{"formula": "Ba2MgP2", "sg": "Ibam, no. 72", "case": "(100) surface", "xc": "an ML model of the study of adsorption in HSE06 (starting from r2SCAN's structures)", "adsorption energy E_ads of CO calculated with the HSE06 hybrid functional [eV]": -0.45}